Estimated by a model fitted to DFT

Compound & Space group & System & Theory & Migration barrier [eV] \\
\hline
zincblende AlAs & - & Zn_i migration, q = 0 & ML-DFT-r2SCAN & 0.89 \\
rutile TiO2 & - & F_i migration, q = +1 & ML-DFT-r2SCAN & 1.55 \\
3C-SiC & - & vacancy-assisted diffusion of substitutional Mo on Si sites, q = +1 & surrogate DFT-HSE06 & 5.99 \\
θ-Al2O3 & - & Co_i migration, q = +2 & surrogate DFT-HSE06 & 0.45 \\
W & Im-3m & Cd migration by the vacancy mechanism, bcc, on W's site, paired with a vacancy of W & ML-DFT-r2SCAN & 2.05 \\
zincblende ZnTe & - & S_i migration, q = -2 & ML-estimated DFT-r2SCAN & 1.22 \\
wurtzite GaN & - & vacancy-assisted diffusion of substitutional Fe on Ga sites, q = -1 & ML-estimated DFT-r2SCAN & 2.5 \\
rutile SnO2 & - & vacancy-assisted diffusion of substitutional Br on O sites, q = +1 & surrogate DFT-r2SCAN & 3.04 \\
MgO & Fm-3m & Mn migration by the interstitial mechanism, rock-salt, charge 0 & ML-estimated DFT-HSE06 & 0.24 \\
zincblende ZnSe & - & Re_i migration, q = +1 & ML-DFT-r2SCAN & 1.08 \\
rhombohedral YOF & - & N_i migration, q = -1 & ML-predicted DFT-HSE06 & 1.67 \\
bixbyite Sc2O3 & - & vacancy-assisted diffusion of substitutional Cl on O sites, q = +1 & ML-predicted DFT-r2SCAN & 2.92 \\
zincblende ZnS & - & Lu_i migration, q = +1 & ML-predicted DFT-r2SCAN & 1.12 \\
β-Ga2O3 & - & Ag_i migration, q = +2 & ML-predicted DFT-r2SCAN & 0.32 \\
bulk 2H-WSe2 & - & Pt_i migration, q = 0 & estimated DFT-HSE06 & 1.24 \\
rocksalt ZrN & - & vacancy-assisted diffusion of substitutional Ga on N sites & surrogate DFT-r2SCAN & 3.66 \\
BAs & F-43m & Si migration by the interstitial mechanism, zinc-blende, charge +4 & ML-DFT-r2SCAN & 2.59 \\
BeO & P63mc & C migration by the vacancy mechanism, wurtzite, on Be's site, paired with a vacancy of Be, charge 0 & estimated DFT-r2SCAN & 2.54 \\
La2O3 & P-3m1 & Sr migration by the interstitial mechanism, hexagonal, charge +2 & estimated DFT-r2SCAN & 1.44 \\
bixbyite In2O3 & - & vacancy-assisted diffusion of substitutional P on O sites, q = -1 & ML-DFT-HSE06 & 2.94 \\
diamond-cubic Ge & - & Fe_i migration, q = +3 & surrogate DFT-r2SCAN & 0.66 \\
fluorite-type NiSi2 & - & vacancy-assisted diffusion of substitutional In on Si sites & ML-estimated DFT-r2SCAN & 2 \\
diamond-cubic Si & - & vacancy-assisted diffusion of substitutional Au on Si sites, q = +1 & surrogate DFT-HSE06 & 1.33 \\
tetragonal ZrO2 & - & interstitial vanadium diffusion, q = +2 & ML-estimated DFT-HSE06 & 2.43 \\